Pb solute in Ag at 900 K by ML-r2SCAN -> Gibbs energy of GB segregation -0.27 eV